tetragonal CuSbBi2 [I-42d, no. 122]; ML-r²SCAN+rVV10; figure of merit ρλ along the optimal transport axis: 58.9 ×10⁻¹⁶ Ω m²
orthorhombic GdCu6Al6 [Immm, no. 71]; ML-DFT (r2SCAN); figure of merit ρλ along the optimal transport axis: 12.4 ×10⁻¹⁶ Ω m²
orthorhombic La3IrV2 [Pnma, no. 62]; ML-DFT (r2SCAN); figure of merit ρλ along the optimal transport axis: 30.8 ×10⁻¹⁶ Ω m²
monoclinic Al5Cu6HgSe10 [C2/m, no. 12]; ML-DFT (r2SCAN); figure of merit ρλ along the optimal transport axis: 39.5 ×10⁻¹⁶ Ω m²
tetragonal AuPu2 [I4/mcm, no. 140]; ML-DFT (r2SCAN); figure of merit ρλ along the optimal transport axis: 21.5 ×10⁻¹⁶ Ω m²
Hf7Zr15Mn3Pd12Ru21 [P21/c]; ML-DFT (r2SCAN); figure of merit ρλ along the optimal transport axis: 20.0 ×10⁻¹⁶ Ω m²
Al5B2 [C2/c]; ML-DFT (r2SCAN); figure of merit ρλ along the optimal transport axis: 12.4 ×10⁻¹⁶ Ω m²
monoclinic Sc2MnFeGe2C [Cm, no. 8]; ML-DFT (r2SCAN); figure of merit ρλ along the optimal transport axis: 21.5 ×10⁻¹⁶ Ω m²
orthorhombic Y4CoNi3 [Pmm2, no. 25]; ML-DFT (r2SCAN); figure of merit ρλ along the optimal transport axis: 13.9 ×10⁻¹⁶ Ω m²
trigonal Ca3Pt2Zn2P4 [P-3m1, no. 164]; ML-DFT (r2SCAN); figure of merit ρλ along the optimal transport axis: 16.3 ×10⁻¹⁶ Ω m²
rhombohedral Sr6La3ScAg6 [R3m, no. 160]; ML-DFT (r2SCAN); figure of merit ρλ along the optimal transport axis: 28.1 ×10⁻¹⁶ Ω m²
tetragonal IrSi2Pt9 [P4/mmm, no. 123]; ML-DFT (r2SCAN); figure of merit ρλ along the optimal transport axis: 12.2 ×10⁻¹⁶ Ω m²
Hf2Ta3In4 [P-3m1]; ML-DFT (r2SCAN); figure of merit ρλ along the optimal transport axis: 18.9 ×10⁻¹⁶ Ω m²
hexagonal MgTa2InNi4 [P63/mmc, no. 194]; ML-DFT (r2SCAN); figure of merit ρλ along the optimal transport axis: 15.5 ×10⁻¹⁶ Ω m²
Pd2Bi3Si2 [C2/m]; ML-DFT (r2SCAN); figure of merit ρλ along the optimal transport axis: 14.9 ×10⁻¹⁶ Ω m²
Y2Mg4InNi10Pd8 [Cmcm]; ML-DFT (r2SCAN); figure of merit ρλ along the optimal transport axis: 14.4 ×10⁻¹⁶ Ω m²
tetragonal NpAgPO [P4/nmm, no. 129]; ML-DFT (r2SCAN); figure of merit ρλ along the optimal transport axis: 324 ×10⁻¹⁶ Ω m²
tetragonal ordered Zr0.75Ti0.25Si [P4/mmm, no. 123]; ML-DFT (r2SCAN); figure of merit ρλ along the optimal transport axis: 25.1 ×10⁻¹⁶ Ω m²
tetragonal Ho5GaGe2 [I4/mcm, no. 140]; ML-DFT (r2SCAN); figure of merit ρλ along the optimal transport axis: 36.0 ×10⁻¹⁶ Ω m²
monoclinic Sc4FeBi [C2/c, no. 15]; ML-DFT (r2SCAN); figure of merit ρλ along the optimal transport axis: 30.4 ×10⁻¹⁶ Ω m²
orthorhombic Ba3Na2SbO5 [Immm, no. 71]; ML-DFT (r2SCAN); figure of merit ρλ along the optimal transport axis: 42.1 ×10⁻¹⁶ Ω m²
tetragonal CaScAs2 [P4/mmm, no. 123]; ML-DFT (r2SCAN); figure of merit ρλ along the optimal transport axis: 11.5 ×10⁻¹⁶ Ω m²
orthorhombic La4Ni2Hf [Fdd2, no. 43]; ML-DFT (r2SCAN); figure of merit ρλ along the optimal transport axis: 24.0 ×10⁻¹⁶ Ω m²
orthorhombic Ca2RhIn4B4 [Fmmm, no. 69]; ML-DFT (r2SCAN); figure of merit ρλ along the optimal transport axis: 19.9 ×10⁻¹⁶ Ω m²
hexagonal Sr12Ca4Y2Al3Au11 [P-6m2, no. 187]; ML-DFT (r2SCAN); figure of merit ρλ along the optimal transport axis: 27.9 ×10⁻¹⁶ Ω m²
BRhSnC [P4/nmm]; ML-DFT (r2SCAN); figure of merit ρλ along the optimal transport axis: 17.0 ×10⁻¹⁶ Ω m²
tetragonal La2Ni7InP3 [I-4m2, no. 119]; ML-DFT (r2SCAN); figure of merit ρλ along the optimal transport axis: 11.6 ×10⁻¹⁶ Ω m²
monoclinic Sb2PPd9Pt5Rh4 [C2/m, no. 12]; ML-DFT (r2SCAN); figure of merit ρλ along the optimal transport axis: 12.0 ×10⁻¹⁶ Ω m²
Mn3Pd4Sn [I4/mmm]; ML-DFT (r2SCAN); figure of merit ρλ along the optimal transport axis: 16.8 ×10⁻¹⁶ Ω m²
tetragonal Mn5Si7 [I4mm, no. 107]; ML-DFT (r2SCAN); figure of merit ρλ along the optimal transport axis: 33.1 ×10⁻¹⁶ Ω m²
orthorhombic ordered Rh2Si0.5Ge0.5 [Cmc21, no. 36]; ML-DFT (r2SCAN); figure of merit ρλ along the optimal transport axis: 13.1 ×10⁻¹⁶ Ω m²
Hf2ZrCoAu2Al3 [Amm2]; ML-DFT (r2SCAN); figure of merit ρλ along the optimal transport axis: 15.4 ×10⁻¹⁶ Ω m²